Estimates for ideal, clean interfaces

With ML-predicted r²SCAN+rVV10, we obtain for La(111) in contact with MoSi2(001) (remark: this method has passed no lab check, and failed one on pairs that react) an ideal work of separation (W_sep) of 3.33 J/m2.